Estimates, from a fitted model

ML-estimated melting point [kelvins]
Ba1 Gd2 O4, 2295
RbAl, 693
cubic Br6 K3 Sm1 (Fm-3m), 959
In4 Rb3 Sm3 Te12, 1106
In2 Pd1 S4, 1231
tetragonal H1 O4 Re1 (I41/a), 505
Mo3 Se10 Sr2 W1, 1422
Rh1 Sc1 Sn2, 1603
Cu1 Fe2, 1344
C5 O6, 256
CaCuScO3, 1855
Ba1 C1 O2, 1361
Ce6 Ge19 Mg2 Mn9 Nd4, 1477
As1 K1 N2, 1074
Ag1 Nd1 S3 Sr1, 1539
CsHoGeS4, 1346
RuS0.57O1.33, 1631
orthorhombic La1 Pd2 (Imma), 1587
Be2Ge, 1567
Br16 Ga4 Hg11 P4, 587
BeCl0.08F1.92, 758
Ge1 Si1 V1, 1620
Al1 La3 S7 V1, 1778
Ba1 Fe2 O8 P1 Tm1, 1628